# Output of a DFT surrogate for possibly hypothetical materials (not calculations)

* Ti₃CO₈ in P2₁/c, (102) surface plane: ML-DFT (r2SCAN) γ_surf 0.64 J m-2